GeTeO4 in Cmcm (at T = 300 K) was studied in ML-r2SCAN+U, where its lattice thermal diffusivity equals 2.89 mm²/s.
Lu2MnTiO6 in P21/c (at 300 K) was studied in ML-r2SCAN+U, where its lattice thermal diffusivity equals 1.17 mm²/s.
potassium hafnium fluoride (K2HfF6) in P-3m1 (at T = 300 K) was studied in ML-DFT-r2SCAN, where its lattice thermal diffusivity equals 0.41 mm²/s.
Ca2BiPO6 in R3 (at T = 300 K) was studied in ML-DFT-r2SCAN, where its lattice thermal diffusivity equals 0.99 mm²/s.
Within ML-DFT-r2SCAN, Bi2CaZrO6 in R3 (at T = 300 K) is found to have a lattice thermal diffusivity of 0.85 mm²/s.
murdochite-type Mg6MnO8 (at T = 300 K) was studied in ML-r2SCAN+U, where its lattice thermal diffusivity equals 5.7 mm²/s.
Within ML-DFT-r2SCAN, RbMgBO3 in P213 (at T = 300 K) is found to have a lattice thermal diffusivity of 1.03 mm²/s.
Within ML-DFT-r2SCAN, gold(III) phosphate (AuPO4) in C2/c (at T = 300 K) is found to have a lattice thermal diffusivity of 5.8 mm²/s.